A fitted model's guesses for possibly hypothetical materials (not simulated directly)

La4Zr3O12 (P1), Eu on La's site by ML-r2SCAN with HSE06 band edges (remark: further charges may be stable) → ε(0/1-) − E_v 3.50 eV
a-P₀.₅Si₀.₂₅Li₀.₂₅O₁.₈₈ by ML-r2SCAN+rVV10 (remark: a learned potential made the glass) → E_form -2.55 eV per atom
Sr₀.₅Pb₀.₅SnO₃/Ba₀.₅Sr₀.₅Hf₀.₇₅Ti₀.₂₅O₃ heterojunction, coherently strained to (001)-oriented CaHfO₃ by an ML model of a dielectric-dependent hybrid + spin-orbit coupling (remark: this method failed a lab check) → conduction band offset (Ba₀.₅Sr₀.₅Hf₀.₇₅Ti₀.₂₅O₃ relative to Sr₀.₅Pb₀.₅SnO₃) 0.54 eV
Pmn2₁ AgCu₂PS₄(110) with a Pm3̄m ZrRu(110) overlayer, lattice match 4 by ML-r2SCAN+rVV10 (remark: this method failed a lab check) → interfacial work of separation 2.41 J/m^2
BaFe₂Se₄ (I422), iron self-interstitial (Feᵢ) by ML-HSE06 hybrid DFT (remark: further charges may be stable) → ε(1+/0) − E_v 1.69 eV
P6₃/mcm Nb₅N₆(0001) with a P6̄m2 GaSe(0001) overlayer, lattice match 2 by ML-r2SCAN+rVV10 (remark: this method failed a lab check) → interfacial work of separation 0.96 J/m^2
Na₃SrFe₂Hg₂BO₉ (Cm) by ML-r2SCAN0 (remark: without LO-TO splitting) → maximum zone-center phonon frequency (no LO-TO splitting) 1071 cm⁻¹
amorphous Hf76Zr16Al8 oxide by ML-r2SCAN+rVV10 (remark: a learned potential made the glass) → density (d) 8.51 g/cm^3